Neural-network predictions for materials that may not exist.

Within ML-r2SCAN, Ba2HfSb2Au (space group C2/m, monoclinic) is found to have an interband ε2 (0.75 eV) of 7.9.
HfNbNiSi2 (space group F222, orthorhombic) was studied in ML-r2SCAN, where its interband ε2 (0.75 eV) equals 33.6.
Within ML-r2SCAN, La3ScNi4Sn2 (space group P3, trigonal) is found to have an interband ε2 (0.75 eV) of 39.4.
Within ML-r2SCAN, Sc4Pt5In (space group P4/mmm, tetragonal) is found to have an interband ε2 (0.75 eV) of 35.2.
InPdMg3 (space group P2_1/m, monoclinic) was studied in ML-r2SCAN, where its interband ε2 (0.75 eV) equals 60.
Within ML-r2SCAN, NiInCuHg (space group P4/nmm, tetragonal) is found to have an interband ε2 (0.75 eV) of 25.8.
BaHg3Bi2 (space group C2/m, monoclinic) was studied in ML-r2SCAN+rVV10, where its interband ε2 (0.75 eV) equals 29.1.
ZrCrIr2 (space group P4/mmm, tetragonal) was studied in ML-r2SCAN, where its interband ε2 (0.75 eV) equals 35.1.
Within ML-r2SCAN, Ra2Cu2Ga (space group P4/mbm) is found to have an interband ε2 (0.75 eV) of 36.4.
Within ML-r2SCAN, Sc6Al11Ni4Bi15 (space group P-6m2, hexagonal) is found to have an interband ε2 (0.75 eV) of 27.8.
La4Rh3Zn (space group Pmm2, orthorhombic) was studied in ML-r2SCAN, where its interband ε2 (0.75 eV) equals 41.2.
SrMgSc5In12 (space group P-3m1, trigonal) was studied in ML-r2SCAN, where its interband ε2 (0.75 eV) equals 55.
Sc2Pd3Sr (space group P-3m1, trigonal) was studied in ML-r2SCAN, where its interband ε2 (0.75 eV) equals 33.8.
Sc4Ni2TaAg (space group R-3m, rhombohedral) was studied in ML-r2SCAN, where its interband ε2 (0.75 eV) equals 51.0.
Sr2Cu4Ga5 (space group C2/m, monoclinic) was studied in ML-r2SCAN, where its interband ε2 (0.75 eV) equals 53.
Within ML-r2SCAN, YCo2B2 (space group I4/mmm, tetragonal) is found to have an interband ε2 (0.75 eV) of 19.1.
Within ML-r2SCAN, Ca2Ni5Bi (space group I4mm, tetragonal) is found to have an interband ε2 (0.75 eV) of 47.7.
Y3Fe2Au (space group C2/c, monoclinic) was studied in ML-r2SCAN, where its interband ε2 (0.75 eV) equals 45.4.
Ca2AuNi4Ga3 (space group P-4m2, tetragonal) was studied in ML-r2SCAN, where its interband ε2 (0.75 eV) equals 49.8.
BaRhIrSi2 (space group I-4m2, tetragonal) was studied in ML-r2SCAN, where its interband ε2 (0.75 eV) equals 17.8.
YTc3Si2 (space group Cccm, orthorhombic) was studied in ML-r2SCAN+rVV10, where its interband ε2 (0.75 eV) equals 49.3.
NdZnIn (space group P-62m, hexagonal) was studied in ML-r2SCAN, where its interband ε2 (0.75 eV) equals 38.6.
Within ML-r2SCAN, ordered Sr0.5Ca0.5LaRh2 (space group Pmmn, orthorhombic) is found to have an interband ε2 (0.75 eV) of 39.7.
Within ML-r2SCAN, La12Y2Bi4O3 (space group Pa-3, cubic) is found to have an interband ε2 (0.75 eV) of 45.5.